Properties predicted by machine learning.

When the (101) surface of YAgTe2 (P-421m) (from the bulk band edges) is calculated with ML-hybrid DFT (HSE06), the IP is 5.45 eV.